Properties predicted by machine learning for possibly hypothetical materials (not first-principles results):

We ran ML-DFT-r2SCAN on Ti2IrZn2 in Cmmm and found that its cohesive energy Ec including the spin-orbit interaction is 4.2 eV/atom.
When Ni3Ge4SeS6 in Cmcm is calculated with ML-r2SCAN+rVV10, the cohesive energy Ec including the spin-orbit interaction is 4.0 eV/atom.
We ran ML-DFT-r2SCAN on Co2ZnThY in I4cm, no. 108 and found that its cohesive energy Ec including the spin-orbit interaction is 4.2 eV/atom.
When SnK2Sb2Se6 in P-3, no. 147 is calculated with ML-r2SCAN+rVV10, the cohesive energy Ec including the spin-orbit interaction is 3.1 eV/atom.
We ran ML-DFT-r2SCAN on VW4Zr5 in P4/mmm, no. 123 and found that its cohesive energy Ec including the spin-orbit interaction is 6.2 eV/atom.
When Ga6Zn5Mg in P2/m, no. 10 is calculated with ML-DFT-r2SCAN, the cohesive energy Ec including the spin-orbit interaction is 2.1 eV/atom.
When ZnAuNbGa in F-43m, no. 216 is calculated with ML-DFT-r2SCAN, the cohesive energy Ec including the spin-orbit interaction is 3.7 eV/atom.
When In2PtTe5 in R3m, no. 160 is calculated with ML-r2SCAN+rVV10, the cohesive energy Ec including the spin-orbit interaction is 3.1 eV/atom.
We ran ML-DFT-r2SCAN on Ag2TiTeO6 in R3 and found that its cohesive energy Ec including the spin-orbit interaction is 4.4 eV/atom.
We ran ML-r2SCAN+rVV10 on RuCl2F2 in Cmmm, no. 65 and found that its cohesive energy Ec including the spin-orbit interaction is 3.6 eV/atom.
We ran ML-DFT-r2SCAN on Sb5Sn3O in P63/mcm and found that its cohesive energy Ec including the spin-orbit interaction is 2.9 eV/atom.
When PdRh3Y4 in P4/mmm, no. 123 is calculated with ML-DFT-r2SCAN, the cohesive energy Ec including the spin-orbit interaction is 5.4 eV/atom.